ML estimates for real and hypothetical materials:

Formula; Space group; Method; Electron effective mass [m_e]
Si₃H₃O₃N₃; C2/c; ML-r²SCAN+rVV10; 0.50
Tutton's salt K₂Zn(SO₄)₂·6H₂O; -; ML-r2SCAN meta-GGA; 0.54
ZnTlKCl₆; Aea2; ML-r²SCAN+rVV10; 0.93
Si₅Sn₃Ge₂Te₉O₆; P2₁/c; ML-r²SCAN+rVV10; 0.59
HfTi2O5; Cmc21; ML-r²SCAN+U; 4.1
Ta₈HO₁₆F₇; C2/c; ML-r2SCAN meta-GGA; 1.22
CuCl₂ (copper dichloride); Pnnm; ML-r²SCAN+rVV10; 4.7
Lu₄SrS₈; C2/m; ML-r2SCAN meta-GGA; 0.75
NaSbO2(OH)2; C2/m; ML-r2SCAN meta-GGA; 0.45
SrK₂Br₂Cl₂; P2; ML-r²SCAN+rVV10; 0.44
C₆H₆N₂Se; P2₁/c; ML-r²SCAN+rVV10; 3.8
Sr₂P₂O₇ (distrontium diphosphate); Pnma; ML-HSE06 with spin-orbit coupling where it matters, over all directions; 0.50
FrAu3Se2; P-3m1; ML-r²SCAN+rVV10; 0.37
Ca₄SrRa₃Ba₄P₈; Cmc2₁; ML-r²SCAN+rVV10; 0.50
PaCrPdO₆; Pm; ML-r2SCAN meta-GGA; 1.84
GdK₃As₂S₈; C2/c; ML-r²SCAN+rVV10; 1.06